Ti2VTeSe3 (C2/m) was studied in ML-r2SCAN, where its formation energy equals -1.14 eV/atom.

amorphous Hf44Zr40B16 oxynitride with 93% N was studied in ML-r2SCAN+rVV10 (remark: a learned potential made the glass), where its density equals 7.49 g/cm³.

Within ML-HSE06, the (010) surface of La2CuScSe5 (Cmc21) (from the bulk band edges) is found to have an ionization potential of 5.65 eV.

ZrSe2Br2 (C2/m) was studied in ML-r2SCAN+rVV10, where its formation energy equals -1.29 eV/atom.

a MgAu(100)/BaMg<sub>2</sub>Bi<sub>2</sub>(0001) stack was studied in ML-r2SCAN+rVV10 with HSE06 band edges (remark: this method failed a lab check), where its electron barrier equals 0.50 eV.

melt-quenched amorphous HfScLaOx (Hf:Sc:La = 62:22:16) was studied in ML-r2SCAN+rVV10 (remark: a learned potential made the glass), where its formation energy equals -3.77 eV/atom.

Within ML-r2SCAN, ZrB<sub>12</sub> on top of Si(001) is found to have an interface energy of 1.43 J/m².

Within ML-HSE06, As on O's site in Sr4BaO5 (I4/m) (remark: further charges may be stable) is found to have a transition level above valence band (+1/0) of 1.82 eV.

rhombohedral C4 Co3 O12 Sr1 (R3m) was studied in ML-r2SCAN+U and HSE06, where its static dielectric constant equals 9.2.

Within ML-r2SCAN, a (101)-oriented surface of monoclinic KMnS<sub>5</sub> (potassium manganese sulfide) (P2<sub>1</sub>/c) is found to have a surface energy of 0.19 J/m2.

Within ML-r2SCAN, a crystalline SiZrN<sub>2</sub> gate electrode on HfO<sub>2</sub> (remark: a learned potential made the glass; this method failed a lab check) is found to have an effective work function of 3.86 eV.

a BaNbO<sub>3</sub>(110)/CaAgAs(10-10) stack was studied in ML-r2SCAN+rVV10 with HSE06 band edges (remark: this method failed a lab check), where its electron barrier equals 0.00 eV.